triclinic Be₂Ga₁₂HgAs₁₂S₃ (No. 1) by ML-HSE06+D3 => formation energy -0.45 eV/atom